Estimated by a model fitted to DFT

Q: What does ML-estimated HSE06 give for the Li_i defect as a nearest neighbour of Ca at a site normally held by Al in alpha-Al2O3 (remark: shallow levels aren't counted)?
A: The transition level below conduction band (+2/+1) is 7.75 eV.